# Approximate values from a learned model for possibly hypothetical materials (not calculations)

When amorphous SiO$_2$ covered by Sc$_3$Au is calculated with ML-DFT-r2SCAN (remark: a learned potential made the glass; this method failed a lab check), the metal gate effective work function is 3.37 eV.
When amorphous ZrO$_2$ covered by crystalline MgNb, with 7 interfacial O atoms per nm² is calculated with ML-DFT-r2SCAN (remark: a learned potential made the glass; this method failed a lab check), the metal gate effective work function is 3.47 eV.
When amorphous HfO$_2$ covered by crystalline PbC, with 2 interfacial O atoms per nm² is calculated with ML-DFT-r2SCAN (remark: a learned potential made the glass; this method failed a lab check), the metal gate effective work function is 4.49 eV.
We ran ML-DFT-r2SCAN on Mg3Au on amorphous SiO2 (remark: a learned potential made the glass; this method failed a lab check) and found that its metal gate effective work function is 3.37 eV.
When largely disordered CaTi on amorphous HfSiO4 is calculated with ML-DFT-r2SCAN (remark: a learned potential made the glass; this method failed a lab check), the metal gate effective work function is 3.61 eV.
When Al3Rh on amorphous HfO2 with 4.5 O/nm² between them is calculated with ML-DFT-r2SCAN (remark: a learned potential made the glass; this method failed a lab check), the metal gate effective work function is 3.56 eV.
We ran ML-DFT-r2SCAN on amorphous Al$_2$O$_3$ covered by crystalline VAlN$_2$, with 4.5 interfacial O atoms per nm² (remark: a learned potential made the glass; this method failed a lab check) and found that its metal gate effective work function is 5.13 eV.
When Mg3W on amorphous ZrO2 is calculated with ML-DFT-r2SCAN (remark: a learned potential made the glass; this method failed a lab check), the metal gate effective work function is 3.54 eV.
When amorphous Al$_2$O$_3$ covered by crystalline Ti$_3$TaC$_4$ is calculated with ML-DFT-r2SCAN (remark: a learned potential made the glass; this method failed a lab check), the metal gate effective work function is 4.28 eV.
When amorphous Al$_2$O$_3$ covered by Ti$_3$Nb is calculated with ML-DFT-r2SCAN (remark: a learned potential made the glass; this method failed a lab check), the metal gate effective work function is 3.75 eV.
When amorphous HfO$_2$ covered by AlNb is calculated with ML-DFT-r2SCAN (remark: a learned potential made the glass; this method failed a lab check), the metal gate effective work function is 3.59 eV.
We ran ML-DFT-r2SCAN on amorphous SiO$_2$ covered by Be$_3$Co (remark: a learned potential made the glass; this method failed a lab check) and found that its metal gate effective work function is 3.83 eV.
When amorphous Al$_2$O$_3$ covered by largely disordered LaW is calculated with ML-DFT-r2SCAN (remark: a learned potential made the glass; this method failed a lab check), the metal gate effective work function is 3.20 eV.
We ran ML-DFT-r2SCAN on amorphous SiO$_2$ covered by WCo (remark: a learned potential made the glass; this method failed a lab check) and found that its metal gate effective work function is 4.31 eV.
We ran ML-DFT-r2SCAN on amorphous HfSiO$_4$ covered by W$_3$Ta (remark: a learned potential made the glass; this method failed a lab check) and found that its metal gate effective work function is 4.19 eV.
We ran ML-DFT-r2SCAN on amorphous HfO$_2$ covered by Lu$_3$Cu (remark: a learned potential made the glass; this method failed a lab check) and found that its metal gate effective work function is 3.31 eV.